Surrogate-model predictions for possibly hypothetical materials:

According to ML-r2SCAN with HSE06 band edges, LaSn3 on β-Ga2O3(001) (remark: this method failed a lab check) has a barrier height Φ<sub>Bn</sub> of 0.16 eV.

At the ML-r2SCAN+rVV10 level, amorphous Hf<sub>0.71</sub>Ti<sub>0.19</sub>Sc<sub>0.1</sub>O<sub>1.95</sub> (remark: a learned potential made the glass) shows a mass density ρ<sub>m</sub> of 8.05 g/cc.